In place of calculations or measurements, all entries below give a machine-learned model's estimate of what the named method would yield. Some random noise has been added.

Evaluating the complex binding energy (energy released on pairing) for neutral defects for the Mn-H pair (Mn_Ga–H_i) in beta-gallium(III) oxide with surrogate HSE06 gives about 0.71 eV.
The relaxed separation work obtained with surrogate r²SCAN for an overlayer of Cd(0001) on Ti₂N(110) with H at 11.9 atoms per nm² at the buried interface (remark: not checked against measurements) is 0.6 J/m2.
For one Ag atom in an interstitial position at the interface of CoAl on Si(100) (remark: an idealized interface), the minimum segregation energy (interface minus semiconductor interior, at the most favourable site) at the surrogate r²SCAN level of theory is -1.6 eV.
The entry for a film of Sr(001) on LaScO₃(100) with 2.9 C atoms per square nanometre at the interface (remark: not checked against measurements) records the surrogate r²SCAN relaxed separation energy per unit area as 0.9 J/m2.
With the surrogate r²SCAN functional, the segregation energy per dopant atom for interstitial Ta at the interface that Si(110) forms with Pt₃In (remark: an idealized interface) works out to about -2.8 eV.
System: S on O's site next to interstitial Hf in tetragonal SrTiO3 (I4/mcm); functional: surrogate HSE06; complex binding energy (positive means attraction) for neutral pair from neutral constituents: 0.83 eV.
Turning to gallium on the zinc site adjacent to vanadium on the zinc site in wurtzite zinc(II) oxide (P63mc, no. 186), the surrogate HSE06 pair binding energy (energy cost of separating the pair) for neutral defects amounts to about 0.5 eV.
Evaluating the pairing energy for neutral pair from neutral constituents (isolated defects minus complex) for the Nbᵢ-N(Ge) complex in zinc blende Si₀.₅Ge₀.₅ (ordered alloy) with surrogate HSE06 gives 2.1 eV.
Using surrogate r²SCAN, we find that the dopant segregation energy (positive if the dopant prefers the semiconductor interior to every interface site) for substitutional N at the interface of Si(100) with an overlayer of Ni₂In₃ (relaxed from COD 1538148) (remark: an idealized interface) is about -2.3 eV.
Surrogate HSE06 puts the binding energy (positive if they attract) (between neutral defects) for a vacancy of Zn next to interstitial Ta in ZnTe (F-43m) at 3.6 eV.
The segregation energy per atom (most stable interface position minus a position inside the semiconductor) obtained with surrogate r²SCAN for the Zr interstitial in the interfacial region of Nb₃Ge/SiGe(110) (remark: an idealized interface) is -2.61 eV.
